Machine-learning estimates for materials that may not exist (not first-principles results)

[ML-r2SCAN meta-GGA] monoclinic La4PdPS2 [P2/m, #10]: unscreened intraband plasma energy = 2.38 eV
[ML-r2SCAN meta-GGA] CaZrPdAu [Amm2]: unscreened intraband plasma energy = 3.46 eV
[ML-r2SCAN meta-GGA] hexagonal Hf12Pa3As4C11 [P6_3/mmc, #194]: unscreened intraband plasma energy = 2.39 eV
[ML-r2SCAN meta-GGA] Mg2WPt9 [P4/mmm]: unscreened intraband plasma energy = 3.54 eV
[ML-r2SCAN meta-GGA] tetragonal Y2CuAl8 [P4/mmm, #123]: unscreened intraband plasma energy = 4.84 eV
[ML-r2SCAN meta-GGA] tetragonal AgIrAsBr [P4/nmm, #129]: unscreened intraband plasma energy = 1.80 eV
[ML-r2SCAN meta-GGA] CePd2Te2 [I4/mmm]: unscreened intraband plasma energy = 2.64 eV
[ML-r2SCAN meta-GGA] tetragonal YAu2Ga6 [P4/mmm, #123]: unscreened intraband plasma energy = 6.31 eV
[ML-r2SCAN+rVV10] orthorhombic NbAg2P2 [Cmcm, #63]: unscreened intraband plasma energy = 3.66 eV
[ML-r2SCAN meta-GGA] orthorhombic Pb5Te [Imm2, #44]: unscreened intraband plasma energy = 5.09 eV
[ML-r2SCAN meta-GGA] tetragonal Mg5In2Al [I4/mmm, #139]: unscreened intraband plasma energy = 7.83 eV
[ML-r2SCAN meta-GGA] hexagonal HfRh6Al3Zn [P-6m2, #187]: unscreened intraband plasma energy = 3.63 eV
[ML-r2SCAN meta-GGA] rhombohedral Mn8Cr6MoW [R-3m, #166]: unscreened intraband plasma energy = 2.43 eV
[ML-r2SCAN meta-GGA] tetragonal Ca2Au4GaSe3 [P-4m2, #115]: unscreened intraband plasma energy = 3.58 eV
[ML-r2SCAN meta-GGA] orthorhombic ErY2Ge4 [Immm, #71]: unscreened intraband plasma energy = 3.45 eV
[ML-r2SCAN meta-GGA] rhombohedral Y2Ru3In2 [R-3m, #166]: unscreened intraband plasma energy = 2.66 eV
[ML-r2SCAN meta-GGA] MgNb4Ru3 [P4/mmm]: unscreened intraband plasma energy = 3.32 eV
[ML-r2SCAN meta-GGA] tetragonal Hf2LaGa2 [P4/mbm, #127]: unscreened intraband plasma energy = 3.36 eV
[ML-r2SCAN meta-GGA] monoclinic SrPtAg [C2/m, #12]: unscreened intraband plasma energy = 3.71 eV
[ML-r2SCAN meta-GGA] NiGaTe3 [Cmc21]: unscreened intraband plasma energy = 2.14 eV
[ML-r2SCAN meta-GGA] tetragonal Y5Zn3Sn2Au5 [I-4, #82]: unscreened intraband plasma energy = 2.45 eV
[ML-r2SCAN meta-GGA] tetragonal Zn4Sn5B3Mo12 [I4/mmm, #139]: unscreened intraband plasma energy = 2.69 eV
[ML-r2SCAN meta-GGA] Lu13Ni6In [P-6m2]: unscreened intraband plasma energy = 1.82 eV
[ML-r2SCAN meta-GGA] rhombohedral BaSc2TiW4 [R-3m, #166]: unscreened intraband plasma energy = 3.30 eV
[ML-r2SCAN meta-GGA] monoclinic Be4SrSb3O12 [C2/m, #12]: unscreened intraband plasma energy = 1.93 eV
[ML-r2SCAN meta-GGA] monoclinic Hf4CO5 [C2/m, #12]: unscreened intraband plasma energy = 3.06 eV
[ML-r2SCAN meta-GGA] orthorhombic YGeBi [Fmmm, #69]: unscreened intraband plasma energy = 4.39 eV
[ML-r2SCAN meta-GGA] TiTaV2C4 [P2/m]: unscreened intraband plasma energy = 4.86 eV
[ML-r2SCAN meta-GGA] Zr20Zn6NiSn3Au2 [P3m1]: unscreened intraband plasma energy = 2.01 eV
[ML-r2SCAN meta-GGA] tetragonal Fe2CrPd [P4/mmm, #123]: unscreened intraband plasma energy = 4.25 eV
[ML-r2SCAN meta-GGA] BaPdSn [P213]: unscreened intraband plasma energy = 2.12 eV
[ML-r2SCAN meta-GGA] rhombohedral Sn21PtC8 [R-3m, #166]: unscreened intraband plasma energy = 2.00 eV